ML-DFT-r2SCAN gives CaZnSiO4 [Cmcm] (temperature: 300) a κ_L (avg., isotopically pure, 300 K, r2SCAN-BTE) of 9 W/(m K). ML-DFT-r2SCAN predicts that the PdCu/Si(110) interface, with Li segregation has an interface energy E_int of -1.0 J/m^2. ML-r2SCAN with HSE06 band edges gives the HfW2/BeTe(001) interface (remark: this method failed a lab check) a Schottky barrier to the conduction band of 1.8 eV. ML-r2SCAN+rVV10 predicts that FrPb2Cl5 [I4/mmm] has a m_e* of 0.4 m_e. ML-HSE06 + SOC predicts that the GaAs–Hg0.125Cd0.875S0.6875Se0.3125 heterointerface on a (001) Zn0.25Cd0.75Se substrate (remark: this method failed a lab check) has a ΔE_v (GaAs relative to Hg0.125Cd0.875S0.6875Se0.3125) of 1.2 eV. ML-r2SCAN+rVV10 with HSE06 band edges gives P-4m2 InGaSb2(001) [zincblende (100)] with a Fm-3m Cu(111) overlayer (remark: this method failed a lab check) a Schottky barrier to the conduction band of 0.1 eV. ML-r2SCAN+rVV10 gives GaPO4(01−12) covered by CoAl(110) (remark: this method failed a lab check) a work of interfacial separation per unit area of 1.2 J/m^2. ML-r2SCAN+rVV10 predicts that P63/mmc PdTe(10-11) on F-43m BeS(100) (remark: this method failed a lab check) has an interface separation energy of 0.8 J/m^2. ML-r2SCAN+rVV10 predicts that C8H6N2S6 [P21/c] has a m_e* of 3 m_e. ML-DFT-r2SCAN gives Ru2As3P [Pm] a m_e* of 0.8 m_e. ML-DFT-r2SCAN predicts that CaFeSbH(102) surface [P4/nmm] has a γ_surf of 0.7 J/m^2. ML-DFT-r2SCAN predicts that DyNi2Nb2C(321) surface [I4/mmm] has an adsorption energy E_ads of C at the r2SCAN level of 0.8 eV.